Estimated by a model fitted to DFT

[ML-estimated r2SCAN+rVV10] Na(110) on PbF2(111) (fluorite structure) (remark: this method failed a lab check: a work of adhesion's change between two substrates): work of separation = 0.92 J/m²
[ML-estimated r2SCAN+rVV10] Ga2Te5(100) (I4/m)/Cs2Se3(110) (Cmc2_1): work of separation = 0.53 J/m²
[ML-estimated r2SCAN+rVV10] ScSi(010) (Cmcm)/Th2N2Te(103) (I4/mmm) (remark: this method failed a lab check: work of separation): work of separation = 1.3 J/m²
[ML-estimated r2SCAN+rVV10] LaSeF(0001) (P6_3/mmc)/ZnS(10-10) (P6_3mc) [4H polytype]: work of separation = 0.69 J/m²
[ML-estimated r2SCAN+rVV10] MnAs(10-10) (P6_3/mmc)/TaB(111) (Cmcm): work of separation = 2.54 J/m²
[ML-estimated r2SCAN+rVV10] Nb2Se(100) (C2/m)/HfSi(001) (Pnma): work of separation = 2.01 J/m²
[ML-estimated r2SCAN+rVV10] Fm-3m ErAs(100) on Pa-3 CuS2(100): work of separation = 1.11 J/m²
[ML-estimated r2SCAN+rVV10] I-42m Ag2BaGeS4(001) on Fd-3m ZnAl2S4(100): work of separation = 0.95 J/m²